Estimated by a model fitted to DFT

At the ML-HSE06 level, the As–Na complex (As(Ga)–Na(i)) in GaAs (gallium(III) arsenide) (remark: shallow levels aren't counted) shows a transition level above valence band (+1/-1) of 1.32 eV. At the ML-estimated HSE06 level, Fe on Al's site next to Ge on Al's site in α-Al2O3 (space group R-3c) (remark: shallow levels aren't counted) shows a transition level above valence band (-2/-3) of 7.68 eV. At the ML-predicted HSE06 level, Cl on O's site next to Ga on Be's site in wurtzite BeO (space group P63mc) (remark: shallow levels aren't counted) shows a transition level above valence band (+2/0) of 5.99 eV. According to estimated HSE06, the Zn–Zr complex (Zn(Zr)–Zr(O)) in HfZrO4 (hafnium zirconate) (space group Pc, #7) (an ordered alloy) (remark: shallow levels aren't counted) has a transition level above valence band (+4/+2) of 2.59 eV. According to ML-HSE06, the N–Na complex (N(i)–Na(i)) in 2H-tungsten(IV) selenide (remark: shallow levels aren't counted) has a transition level above valence band (+2/+1) of 0.26 eV. According to estimated HSE06, the B–Ta complex (B(Al)–Ta(Al)) in AlN (aluminium nitride) (remark: shallow levels aren't counted) has a transition level above valence band (+2/+1) of 3.52 eV. At the surrogate HSE06 level, C on N's site next to C on Si's site in β-Si3N4 (space group P63/m) (remark: shallow levels aren't counted) shows a transition level above valence band (0/-1) of 2.16 eV. According to surrogate HSE06, the Nb–Zr complex (Nb(Hf)–Zr(Hf)) in monoclinic hafnium dioxide (remark: shallow levels aren't counted) has a transition level above valence band (+1/0) of 3.75 eV.